Q: What does ML-r²SCAN give for Ti2Ga3Al4 (C2/m)?
A: The largest principal plasma frequency is 3.9 eV.

Task: estimate the ML-r²SCAN result for Cr2NiIr9 (P4/mmm).
Answer: largest principal plasma frequency 6.2 eV

Task: estimate the ML-r²SCAN result for intermetallic Ce₆Mg₂Hf (No. 14).
Answer: largest principal plasma frequency 1.6 eV

Task: estimate the ML-r²SCAN result for Ni2Mn2CoIrGe2 (P-4m2).
Answer: largest principal plasma frequency 5.2 eV

Task: estimate the ML-r²SCAN result for Y2MgAu3 (P-3m1).
Answer: largest principal plasma frequency 4.3 eV

Task: estimate the ML-r²SCAN result for La13Pd2 (P-1).
Answer: largest principal plasma frequency 1.9 eV

Q: What does ML-r²SCAN give for intermetallic Ca₂Y₂Au₃ (No. 166)?
A: The largest principal plasma frequency is 3.2 eV.

Q: What does ML-r²SCAN give for intermetallic Fe₂Pd₅Pt (No. 55)?
A: The largest principal plasma frequency is 5.1 eV.

Task: estimate the ML-r²SCAN result for ScGe₂Al (No. 63).
Answer: largest principal plasma frequency 5.9 eV

Task: estimate the ML-r²SCAN result for YMo2Al4B (I4/mmm).
Answer: largest principal plasma frequency 3.5 eV

Task: estimate the ML-r²SCAN result for intermetallic ScUCu₂ (No. 123).
Answer: largest principal plasma frequency 3.8 eV

Task: estimate the ML-r²SCAN result for intermetallic FeBe₁₂ (No. 139).
Answer: largest principal plasma frequency 4.2 eV

Task: estimate the ML-r²SCAN result for Li8Sn2BP4 (C2/m).
Answer: largest principal plasma frequency 3.9 eV

Task: estimate the ML-r²SCAN result for intermetallic Sr₃Pt₂Al₄ (No. 12).
Answer: largest principal plasma frequency 4.3 eV

Task: estimate the ML-r²SCAN result for intermetallic ZnIn₁₄Sn (No. 123).
Answer: largest principal plasma frequency 9.0 eV

Task: estimate the ML-r²SCAN result for zirconium bismuth nitride (Zr₅Bi₃N) (No. 193).
Answer: largest principal plasma frequency 3.2 eV